At the ML-DFT-PBEsol level, Ba₃Ta₂Au₇ [No. 139] shows a bulk elastic modulus of 75 GPa.
According to ML-DFT-r2SCAN, Mg₈Ni₂₁Mo₁₆Ir₃ [No. 216] has a bulk elastic modulus of 202 GPa.
According to ML-r²SCAN+rVV10, Ac₃Ho₂Sn₂I₅ [No. 22] has a bulk elastic modulus of 29.4 GPa.
According to ML-r²SCAN+rVV10, RhSe₆Cl₃ [No. 167] has a bulk elastic modulus of 21.9 GPa.